ML estimates for possibly hypothetical materials.

amorphous Fe₀.₈₃Hf₀.₀₆B₀.₁₁ | ML-DFT (r2SCAN) (remark: a learned potential made the glass) | density ρ 8.22 g/cm³
film of NbH₂ on AlN(0001̄) | ML-r2SCAN with HSE06 band edges (remark: this method failed a lab check) | electron barrier height 3.29 eV